# Values estimated by a neural network for materials that may not exist

When SrMgSiO4 (Pnma) is calculated with ML-r2SCAN meta-GGA (remark: without LO-TO splitting), the highest-frequency Γ mode without LO–TO splitting is 993 cm^-1.
When monoclinic Ti5TeO13 (C2, No. 5) is calculated with ML-HSE06 hybrid DFT (remark: without LO-TO splitting), the highest-frequency Γ mode without LO–TO splitting is 880 cm^-1.
When rhombohedral Sr6FeRh3O12 (R32, No. 155) is calculated with ML-r²SCAN+U (remark: without LO-TO splitting), the highest-frequency Γ mode without LO–TO splitting is 616 cm^-1.
When Zn2SnGeN4 (Pc) is calculated with ML-r²SCANh (remark: without LO-TO splitting), the highest-frequency Γ mode without LO–TO splitting is 758 cm^-1.
When orthorhombic Ag3Al (Immm, No. 71) is calculated with ML-r2SCAN meta-GGA (remark: without LO-TO splitting), the highest-frequency Γ mode without LO–TO splitting is 249 cm^-1.
When triclinic C7H13InO2 (P-1, No. 2) is calculated with ML-r²SCAN+rVV10 (remark: without LO-TO splitting), the highest-frequency Γ mode without LO–TO splitting is 3178 cm^-1.
We ran ML-r²SCAN+rVV10 on tetragonal LiAg2SbSe4 (I-4, No. 82) (remark: without LO-TO splitting) and found that its highest-frequency Γ mode without LO–TO splitting is 328 cm^-1.
When hexagonal Sr5Ru3O12 (P-62m, No. 189) is calculated with ML-r2SCAN meta-GGA (remark: without LO-TO splitting), the highest-frequency Γ mode without LO–TO splitting is 739 cm^-1.
We ran ML-r2SCAN meta-GGA on cubic Co2MnSi (Fm-3m, No. 225) (remark: without LO-TO splitting) and found that its highest-frequency Γ mode without LO–TO splitting is 340 cm^-1.
We ran ML-r2SCAN meta-GGA on rhombohedral NaCuAl7O14H5 (R3m, No. 160) (remark: without LO-TO splitting) and found that its highest-frequency Γ mode without LO–TO splitting is 2152 cm^-1.
When triclinic Sc7Mn2Tl2N3O13 (P1, No. 1) is calculated with ML-r2SCAN meta-GGA (remark: without LO-TO splitting), the highest-frequency Γ mode without LO–TO splitting is 770 cm^-1.
We ran ML-r²SCAN+rVV10 on BaInAlTe4 (P4/nbm) (remark: without LO-TO splitting) and found that its highest-frequency Γ mode without LO–TO splitting is 323 cm^-1.